Calculated results with some random noise added

monoclinic HfO2, C substituting for O next to In on the Hf site by approximate HSE06 (remark: the host may rearrange around C_O–In_Hf(+2)) → binding energy (positive if they attract) (C_O(+3) + In_Hf(-1) → C_O–In_Hf(+2)) 1.27 eV
Al2O3, vacancy-mediated Si_Al (V_Al partner) carrying total charge -2, corundum by approximate r2SCAN → energy barrier for diffusion (excluding formation) (within the (0 0 1) plane) 2.31 eV